Surrogate-model predictions

[ML-estimated r2SCAN+rVV10] orthorhombic SrZrO3 (010) with a hexagonal NbSi2 (0001) overlayer (remark: this method failed a lab check: work of separation): work of separation = 1.7 J/m²
[ML-estimated r2SCAN+rVV10] orthorhombic Ba2ZnSb2 (010) with a tetragonal Mo5Si3 (110) overlayer (remark: this method failed a lab check: work of separation): work of separation = 1.3 J/m²